Estimated by a model fitted to DFT

With ML-estimated r2SCAN, we obtain for the +1 state of vacancy-mediated Li_Si (V_Si partner) in SiC (space group F-43m) (3C) a rate-limiting migration barrier of 4.53 eV.
With ML-estimated HSE06, we obtain for one As atom in place of a host O atom and substitutional N on the O site on neighbouring sites in monoclinic HfO2 a binding energy (positive if they attract) (between neutral defects) of 2.22 eV.
Calculations on the 1NN complex of substitutional C on the Al site with I substituting for O in alpha-Al2O3 (space group R-3c) with estimated HSE06 (remark: shallow levels aren't counted) yield a E_C − ε(-2/-4) of 1.36 eV.